However they are worded, all statements below give machine-learned estimates of the named method's results, not calculations or measurements. Some random noise has been added.

We report the estimated HSE06 binding energy (positive if they attract) (between neutral defects) for the complex formed by a cobalt interstitial and a barium substitutional on germanium in zinc-blende Si0.5Ge0.5 (ordered alloy phase) as about 2.37 eV.
Based on estimated r2SCAN, the segregation energy for a single Cr interstitial at the interface of AuCu3 on Si(001) (remark: an idealized interface) is estimated at -1.06 eV.
The estimated r2SCAN+rVV10 result for the relaxed adhesion energy (work per area to split the interface, minimized over which surface keeps the impurity) of the Rh(001)-on-Ga2O3(11-20) (corundum type) interface carrying a sheet density of 9.1e14 Cl atoms per cm² (remark: this method failed a lab check: a work of adhesion's change between two substrates) is about 0.35 J m-2.
For a layer of Rh(001) on a substrate of rhombohedral trifluoride-type AlF3(10-10) with 2/3 ML of F sandwiched between them (remark: this method failed a lab check: a work of adhesion's change between two substrates), estimated r2SCAN+rVV10 gives the work of separation (relaxed separated slabs minus the joined interface, per unit area, with the impurity on its preferred side) as about 0.1 J m-2.
Modelling H at an interstitial site in the interfacial region of Yb3Si5/SiGe(001) (remark: an idealized interface) with estimated r2SCAN, one finds that the minimum segregation energy (interface minus semiconductor interior, at the most favourable site) is about -1.2 eV.
With the estimated HSE06 functional, the total vacancy-dopant binding energy for a vacancy with two C and two P on neighbouring lattice sites in diamond-cubic Ge (Fd-3m) (remark: all defects neutral) works out to 3.5 eV.
The estimated r2SCAN+rVV10 functional places the relaxed work of separation (cost per unit area of detaching the film, with the impurity on the more favourable face) for the K(110)/TaN-terminated TaN(10-11) (tungsten carbide type) interface after the addition of 1.1e15 S atoms per square centimetre (remark: this method has passed no lab check, and failed one on pairs that react) at 1.2 J m-2.
For the interfacial segregation energy (energy at the preferred interface site, taking the semiconductor interior as zero) for the Yb/Si(110) heterointerface hosting one Na atom in an interstitial position (remark: an idealized interface), the estimated r2SCAN value is about -2.0 eV.
Next is a missing Al atom paired with a Sc interstitial defect in zincblende aluminum arsenide (F-43m), where estimated HSE06 puts the complex binding energy (energy released on pairing) for neutral defects at about 5.2 eV.
